KCu2AsS3 [P-1] by ML-r²SCAN → electronic polarisability 22.7 Å³ per formula unit
MgSc2S4 [Fd-3m] by ML-r²SCAN → gap slope with pressure -16 meV/GPa